Q: What does ML-r²SCAN with HSE06 band edges give for the Hf₅Si₃/silicon(110) contact, with segregated Al (remark: this method failed a lab check)?
A: The Schottky barrier to the conduction band is 0.41 eV.